## P63/mmc Co(0001) on P21/c Ba2TiO4(10-1)
ML-r2SCAN+rVV10 with HSE06 band edges results
remark: this method failed a lab check
Schottky barrier height for electrons: 2.1 eV

## lead(111) (Fm-3m)/Sr3P4(010) (Fdd2) interface
ML-r2SCAN+rVV10 with HSE06 band edges results
remark: this method failed a lab check
Schottky barrier height for electrons: 0.6 eV

## titanium monosilicide (001) (Pnma)/cadmium fluoride (111) (Fm-3m) interface
ML-r2SCAN+rVV10 with HSE06 band edges results
remark: this method failed a lab check
Schottky barrier height for electrons: 0.2 eV

## nickel disilicide (110) (Fm-3m)/copper niobium sulfide (110) (P-43m) interface
ML-r2SCAN+rVV10 with HSE06 band edges results
remark: this method failed a lab check
Schottky barrier height for electrons: 1.2 eV

## HfW2(100) (Fd-3m)/Ca3VN3(010) (Cmcm) interface
ML-r2SCAN+rVV10 with HSE06 band edges results
remark: this method failed a lab check
Schottky barrier height for electrons: 0.4 eV

## Hf2Te(001) (C2/m)/gadolinium niobate (110) (C2/c) interface
ML-r2SCAN+rVV10 with HSE06 band edges results
remark: this method failed a lab check; 4f levels left out
Schottky barrier height for electrons: 0.9 eV

## nickel monosilicide (001) (Pnma)/Mg4Ta2O9(0001) (P-3c1) interface
ML-r2SCAN+rVV10 with HSE06 band edges results
remark: this method failed a lab check
Schottky barrier height for electrons: 1.5 eV

## zirconium(10-10) (P63/mmc)/magnesium aluminate (110) (Fd-3m) interface
ML-r2SCAN+rVV10 with HSE06 band edges results
remark: this method failed a lab check
Schottky barrier height for electrons: 2.6 eV